Properties predicted by machine learning for materials that may not exist (not first-principles results)

Crystal; Space group; Functional; Lead of parallel spins over the best other order [meV per magnetic atom]
monoclinic Sr7LaSb4Nb2V2O24; #12; ML-r2SCAN; -7
monoclinic Sr2NiSi2; #11; ML-r2SCAN; -1